At the ML-r2SCAN level, Ca2Rh2In in No. 15 shows a predicted band gap of 0.0 eV. According to ML-r2SCAN+rVV10 with HSE06 band edges, Fm-3m LiBr(100) on P-3m1 Rb2PtC2(10-10) has a valence offset (film less substrate) of -4.9 eV. At the ML-r2SCAN level, the PdIr3(221) surface in No. 221 shows a work function of 5.2 eV. At the ML-r2SCAN level, Hf5Sc14Ta3Zn12 in No. 216 shows a predicted band gap of 0.0 eV.